Approximate values from a learned model for known or invented materials:

SrAl2(SeO3)4 (space group P-1) / ML-r2SCANh (remark: without LO-TO splitting) / maximum zone-center phonon frequency (no LO-TO splitting) 917 cm^-1
amorphous 48.1Al2O3-51.9CaO (mol%) / ML-r2SCAN (remark: a learned potential made the glass) / static relative permittivity 9.8
KNi3In4 (space group R-3m), neutral missing nickel atom (v_{Ni}), Ni-rich conditions / ML-r2SCAN / energy of formation 0.42 eV
Os(0001)–sinoite-structured Si2N2O(110) interface / ML-r2SCAN+rVV10 with HSE06 band edges / φ_Bn 4.31 eV
amorphous 60Ta2O5-29Al2O3-11P2O5 (mol%) / ML-r2SCAN with HSE06's shift (remark: a learned potential made the glass; this method failed a lab check) / estimated Tauc optical gap 4.87 eV
Li3AlGe2Au2 (space group C2/m) / ML-r2SCAN / G 32.3 GPa
Zr5Zn4Ga (space group P4/mmm), (104) surface / ML-RPBE / N adsorption energy (RPBE) -2.26 eV
Sn(100)–rhombohedral trifluoride-structured AlF3(01−12) interface / ML-r2SCAN+rVV10 (remark: this method failed a lab check) / separation work 0.28 J m⁻²
(041) LaAlSb2 surface (space group C222_1) / ML-r2SCAN+rVV10 / work function φ 4.09 eV
(221) Lu2Y2C3 surface (space group Cmmm) / an ML model of the study of adsorption in HSE06+D4 (starting from r2SCAN's structures) / HSE06+D4 adsorption energy of hydrogen -1.34 eV
InYO3 (space group R-3), at 300 K / ML-r2SCAN / lattice thermal conductivity without isotope scattering 10.7 W m-1 K-1
AgPd(IO3)3 (space group P-1) / ML-r2SCAN / static relative permittivity 10.7
Ba6AsP2Cl3 (space group C2/m) / ML-r2SCAN+rVV10 / formation enthalpy -2.00 eV/atom
ordered Cu2SiTe2Se0.5S0.5 (space group P-3m1) / ML-r2SCAN+rVV10 / effective hole mass 0.49 mₑ
SrZrxSn1−xO3 (x = 0.25)/NaTaxSb1−xO3 (x = 0.5) heterojunction on a (001) LaScO3 substrate / an ML model of a dielectric-dependent hybrid with spin–orbit coupling (remark: this method failed a lab check) / conduction-band edge of NaTa0.5Sb0.5O3 above that of SrZr0.25Sn0.75O3 -0.60 eV
amorphous In46Hf31As23 oxide / ML-r2SCAN (remark: a learned potential made the glass) / static relative permittivity 15.1
single-layer WSi2N4/Au(111) / ML-r2SCAN+rVV10 with HSE06 band edges (remark: this method failed a lab check) / φ_Bn 1.56 eV
ordered Cs0.875Na0.125Si (space group Pa-3) / ML-r2SCAN / effective hole mass 7.9 mₑ
Zr5Co3Ni5Sn5Pt2 (space group F-43m) / ML-r2SCAN / intraband plasma frequency 1.94 eV
Ca3Au2I4 (space group C2/m) / ML-r2SCAN / formation enthalpy -1.35 eV/atom
Zn3In2S6 (space group R3) / ML-r2SCAN+rVV10 / isotopically pure average lattice thermal conductivity at 300 K (r2SCAN, BTE) 7.0 W m-1 K-1
CuCd2BSe4 (space group I-42m) / ML-r2SCAN and r2SCAN+rVV10 / electronic contribution to the dielectric constant 7.78
SrNb2Sm2O9 (space group I4/mmm) / ML-r2SCAN, without spin-orbit coupling, over all directions / m_e* 0.59 mₑ
cubic Y2O3(110) deposited on tetragonal La2O2Te(103) / ML-r2SCAN+rVV10 (remark: this method failed a lab check) / ideal work of separation (W_sep) 1.13 J m⁻²